Within ML-DFT-r2SCAN, the (111) Br20Cs9Fr3Zn4 surface in P4/mmm, #123 is found to have an ionization potential of 5.59 eV.